Approximate values from a learned model for real and hypothetical materials (not first-principles results):

crystal & symmetry & system & method & remark & result \\
\hline
SrNi2SeBr & Cmcm & - & ML-r2SCAN & - & interband ε2 (1.5 eV) 8.4 \\
Sr2B2O5 & P-1 & - & ML-r2SCAN & - & vibrational free energy (50 K) 91.9 meV/atom \\
W (110)/LiTaO3 (11−20) interface & - & - & ML-r2SCAN+rVV10 & this method failed a lab check & work of adhesion (at most twice the metal's surface energy) 2.29 J/m² \\
film of V2C on c-BN (001) & - & - & ML-r2SCAN with HSE06 band edges & this method failed a lab check & hole barrier 2.67 eV \\
SrMg2Te3 & P-3m1 & - & ML-r2SCAN+rVV10 & - & gap slope with pressure -36 meV/GPa \\
SnSeS & P3m1 & temp. 300 K & ML-r2SCAN+rVV10 & - & frequency below which heat is carried (50%) 49.6 cm-1 \\
FrLiPo & P4/nmm & - & ML-HSE06 & - & predicted least direct gap 1.98 eV \\
Ag16MgCd7Si8S32 & Cm & - & ML-r2SCAN & - & Young's modulus 45.6 GPa \\
RuAlF6 & R-3 & - & ML-r2SCAN & - & magnetisation 0.120 T \\
Nb5Cu4Ge4 & I4/m & - & ML-r2SCAN & - & longitudinal sound speed 5.90 km/s \\
Sr3V2H2O5 & Immm & - & ML-r2SCAN & - & hole density of states mass 8.2 m_e \\
SrTiGe3O9 & P-6c2 & temp. 300 K & ML-r2SCAN & - & median free path (heat carriers) 9.9 nm \\
P2S3 & P-1 & - & ML-r2SCAN+rVV10 and r2SCAN & - & hole Frohlich coupling 0.62 \\
Cs3Au3Br8 & C2/c & - & ML-r2SCAN+rVV10 & - & elastic constant (C44) 6.3 GPa \\
Rb4K2SSi2O8 & P-1 & - & ML-r2SCAN shifted to the HSE06 gap & - & birefringence at 589 nm 0.0236 \\
titanium tellurium oxide glass (Te/(Ti+Te) = 0.34) & - & - & ML-r2SCAN+rVV10 & a learned potential made the glass & mean bond length 1.934 Å \\